Estimated by a model fitted to DFT

* monoclinic ZrO2 [P21/c], Ba on Zr's site next to K on Zr's site: ML-estimated HSE (remark: shallow levels aren't counted) (-/3-) transition level above the valence band 2.03 eV